- monoclinic Cs₂BaCaFeAs₁₂ (Cm): ML-HSE predicted band gap 0.9 eV
- monoclinic NaYTlAgBr₆ (C2): ML-HSE predicted band gap 4.2 eV
- monoclinic CaPN (C2/m): ML-HSE predicted band gap 0.2 eV
- hexagonal BaPb₃O₄ (P-62c): ML-HSE predicted band gap 2.9 eV
- tetragonal Sr₇NiO₈ (P4/mmm): ML-GW (G0W0 from r2SCAN) predicted band gap 3.4 eV
- rhombohedral ordered MgSe₀.₂S₀.₈ (R-3m): ML-HSE predicted band gap 3.0 eV
- BeB2SeSb2 (Cmc21): ML-DD-RSH-CAM predicted band gap 1.4 eV
- triclinic Na₂Pt₃Sb₂O₁₂ (P-1): ML-HSE predicted band gap 3.3 eV
- triclinic NaMg₇GeV₁₅O₃₂ (P1): ML-HSE predicted band gap 2.2 eV
- orthorhombic BeAlON (Pca2₁): ML-HSE predicted band gap 6.4 eV
- monoclinic MnZr₈Ru₇O₃₂ (C2): ML-HSE predicted band gap 1.3 eV
- Ba2UFeMo2O9 (P21/c): ML-HSE predicted band gap 1.5 eV
- orthorhombic CaNdFeO₄ (Cmcm): ML-HSE (remark: 4f levels left out) predicted band gap 3.5 eV
- orthorhombic InCrSe₃ (Pnnm): ML-HSE predicted band gap 1.5 eV
- tetragonal K₃RbGd₂Cu₆Te₈ (P4mm): ML-HSE predicted band gap 1.3 eV
- cubic Cs₂MnGeCl₆ (Fm-3m): ML-HSE predicted band gap 3.5 eV
- rhombohedral Mg₂SBr₂ (R-3m): ML-HSE06+D3 predicted band gap 4.6 eV
- tetragonal Ba₇CaHf₇RuO₂₄ (P4₂/mnm): ML-HSE predicted band gap 2.3 eV
- tetragonal Cs₂MnHfO₄ (I-4): ML-PBE0 predicted band gap 4.3 eV
- monoclinic Ba₂SrGe₃As₆ (Cc): ML-HSE predicted band gap 1.0 eV
- triclinic Mn₂(NO₃)₃ (P1): ML-HSE predicted band gap 2.4 eV
- triclinic AsBr₃F₆ (P-1): ML-HSE predicted band gap 3.3 eV
- monoclinic AgCuF₅ (C2/c): ML-HSE predicted band gap 1.8 eV
- SrZrSeS2 (Pnma): ML-HSE predicted band gap 1.6 eV